Predictions of a model fitted to DFT for real and hypothetical materials (not calculations).

With ML-r²SCAN, we obtain for Ba6Cu2In (Immm) an Im ε_inter at ħω = 1 eV of 28.4.